Every entry in this file is a machine-learned estimate of what the listed functional would return, not a calculated or measured result. Some random noise has been added.

Within the ML-estimated r2SCAN approximation, the interface segregation energy (lowest-energy interface site minus semiconductor bulk site) for the Pt2Si/SiGe(001) heterointerface hosting interstitial Sc (remark: an idealized interface) takes the value about -2.2 eV.
For substitutional Be on the Si site at the junction of ScAl3 and Si(110) (remark: an idealized interface), the minimum segregation energy (interface minus semiconductor interior, at the most favourable site) at the ML-estimated r2SCAN level of theory is -2.3 eV.
The short answer is that the ML-estimated r2SCAN energy of segregation (dopant at the optimal interface site minus dopant in the semiconductor) for an interface between Pt and Si(111) containing a single vanadium interstitial (remark: an idealized interface) is -2.28 eV.
As for a single In atom replacing Si at the plane of contact between amorphous Ti0.8Si0.2O2 and SiGe(001) (remark: an idealized interface; a learned potential made the glass), the solute segregation energy (energy with the dopant at its preferred interface site less that with it in the semiconductor) with ML-estimated r2SCAN comes out at -0.41 eV.
Density functional theory with ML-estimated r2SCAN puts the dopant segregation energy for Sb on the Si sublattice in the interfacial region of NiSi2/SiGe(110) (remark: an idealized interface) at -0.2 eV.
Entry for a single Ga atom replacing Si placed at the V2H (relaxed from COD 2300580)-on-Si(001) interface (remark: an idealized interface): ML-estimated r2SCAN interfacial dopant segregation energy = about -1.3 eV.
For Se on the Ge sublattice at an interface site in the Sr/Ge(111) stack (remark: an idealized interface), ML-estimated r2SCAN gives the bulk-to-interface segregation energy as -2.1 eV.
Here the dopant segregation energy for Cr on Si(111) with one N atom in place of a host Si atom at the interface (remark: an idealized interface) is given by ML-estimated r2SCAN as -2.0 eV.
